Estimated by a model fitted to DFT

With estimated r2SCAN+rVV10, we obtain for the orthorhombic ZrSi(111)/monoclinic CuAl(11-2) interface a work of separation of 2.62 J/m².